| Crystal | Symmetry | Theory | CBM effective mass [m0] |
|---|---|---|---|
| orthorhombic Cs₄FeRuO₆ | Amm2 | ML-r²SCAN+U | 15 |
| NaTl3In2GaCl7 | P-1 | ML-r²SCAN+rVV10 | 0.5 |
| orthorhombic BaAg₂GeSe₄ | I222 | ML-r²SCAN+rVV10 | 0.3 |
| monoclinic NaAgSiF₆ | C2/m | ML-r2SCAN meta-GGA | 0.6 |
| cubic Fr₂TlGdF₆ | Fm3̄m | ML-r2SCAN meta-GGA | 1.1 |
| orthorhombic CaPO₅ | Imm2 | ML-r2SCAN meta-GGA | 9 |
| Sc7TaB24O48 | P1 | ML-r²SCAN+rVV10 | 11 |
| orthorhombic Mg₂CdZnS₄ | Pmn2₁ | ML-r²SCAN+rVV10 | 0.24 |